A fitted model's guesses for materials that may not exist.

Compound  Space group  Functional  Atomisation energy per atom including spin-orbit effects [eV/atom]
Ti6Au3Tl  P-6m2  ML-r2SCAN+rVV10  4.57
Au1 Ni2 Ti3  P4/mmm  ML-r2SCAN  4.80
ordered Cs0.5Na0.5AcO2  Cmcm  ML-r2SCAN  5.25
calcium tellurite  C2/c  ML-r2SCAN  4.57
Ge4 O1 S3 Sn2 Te2  P2_12_12  ML-r2SCAN  3.43
GaC5NH5Br3  P-1  ML-r2SCAN+rVV10  4.41
Cu4 Rh3 Sb2 Ti3  Pmma  ML-r2SCAN  4.66
Cu1 Sc6 Se5  C2/m  ML-r2SCAN  4.93
Co1 Pt2 Sc4 Zn1  R-3m  ML-r2SCAN  4.91
As1 Ba2 Te4  P2_1/m  ML-r2SCAN+rVV10  3.48
CaLuAu2  P21/m  ML-r2SCAN  4.28
ZrP2Pb2O7  P21/c  ML-r2SCAN  5.41
SrSnGe3O9  P-6c2  ML-r2SCAN  5.08
lutetium orthoborate  P2_1/c  ML-r2SCAN  7.08
Ag4 La3 Sn4  Immm  ML-r2SCAN  3.87
Y2Pt4AuCo3  Pmmn  ML-r2SCAN  5.22
Mg2 N1 Nb1 O5 Ti1  P2_1/m  ML-r2SCAN  6.15
Bi1 Ca2 In3 Pd4  P-4m2  ML-r2SCAN  3.51
As2 K1 O8 Sb1  C2/m  ML-r2SCAN  4.17
ordered ZnGa0.5In0.5  P3m1  ML-r2SCAN  1.94
Br12 La6 Rb1 Sr1  P-1  ML-r2SCAN+rVV10  4.20
Al2 Ni9 Ti1  Pmn2_1  ML-r2SCAN  4.82
Ca1 La1 Pt1  Amm2  ML-r2SCAN  4.52
La10Ge3Sb3  P-62m  ML-r2SCAN  4.55